Surrogate-model predictions

surrogate r2SCAN+rVV10 run on MoSi2(001)/Cr3Si(100) stack finished: work of separation = 4.28 J/m²
surrogate r2SCAN+rVV10 run on Nb(110)–K-terminated KMgF3(001) interface (remark: this method failed a lab check: a work of adhesion's change between two substrates) finished: work of separation = 0.34 J/m²
surrogate r2SCAN+rVV10 run on Hf3Ge(100)/Sr4P2O(001) stack (remark: this method failed a lab check: work of separation) finished: work of separation = 1.55 J/m²
surrogate r2SCAN+rVV10 run on V3B4(110)/NiSb2(010) stack finished: work of separation = 2.05 J/m²